Surrogate-model predictions

Formula & Symmetry & Case & Method & Remark & Result \\
\hline
diamond cubic Si & Fd-3m & Ag_Si substitutional defect adjacent to the Ag-on-Si substitution & surrogate HSE06 & shallow levels aren't counted & transition level above valence band (-1/-2) 1.05 eV \\
ZrO2 & P21/c & migration of interstitial cobalt, monoclinic, charge +1 & ML-estimated r2SCAN & - & energy barrier for diffusion (excluding formation) 2.85 eV \\
SiC & - & Sr_Si–V_Si complex in the -4 charge state, 3C & ML-estimated HSE06 & - & rate-limiting migration barrier 4.11 eV \\
polar orthorhombic HfO2 & - & N on O's site next to Sn on Hf's site & ML-HSE06 & shallow levels aren't counted & +2/+1 thermodynamic level (from VBM) 1.75 eV \\
Al2O3 & C2/m & Cr interstitial, q = +2, θ-phase & ML-r2SCAN & - & migration barrier 0.83 eV \\